{"compound": "Ru2Sb3", "space_group": "P63/mmc", "method": "ML-r²SCAN", "vibrational contribution to the free energy at 100 K [meV/atom]": 22.3}
{"compound": "PO2H", "space_group": "P212121", "method": "ML-r²SCAN", "vibrational contribution to the free energy at 100 K [meV/atom]": 143.0}
{"compound": "Rb2Pd3US6", "space_group": "Fmmm", "method": "ML-r2SCAN+rVV10", "vibrational contribution to the free energy at 100 K [meV/atom]": 26.2}
{"compound": "La2TeF4", "space_group": "R-3m", "method": "ML-r²SCAN", "vibrational contribution to the free energy at 100 K [meV/atom]": 32.1}
{"compound": "SrAg2CS4", "space_group": "I222", "method": "ML-r²SCAN", "vibrational contribution to the free energy at 100 K [meV/atom]": 35.3}
{"compound": "Fr2Sn(NH2)6", "space_group": "P-3", "method": "ML-r2SCAN+rVV10", "vibrational contribution to the free energy at 100 K [meV/atom]": 195.2}
{"compound": "NiCr2MnO6", "space_group": "R3", "method": "ML-r2SCAN+U", "vibrational contribution to the free energy at 100 K [meV/atom]": 76.5}
{"compound": "Sm2Cd(UO4)2(TeO3)2", "space_group": "P1", "method": "ML-r²SCAN", "vibrational contribution to the free energy at 100 K [meV/atom]": 56.9}